Approximate values from a learned model:

[ML-r²SCAN+rVV10 with HSE06 band edges] triclinic K₂GeSe₃ (P1̄), substitutional As on the Se site (remark: further charges may be stable): (0/−1) level relative to the valence band maximum = 1.4 eV
[ML-r²SCAN with HSE06 band edges] tetragonal GaInN₂ (I4̄2d), substitutional Zn on the N site (remark: further charges may be stable): (0/−1) level relative to the valence band maximum = 1.8 eV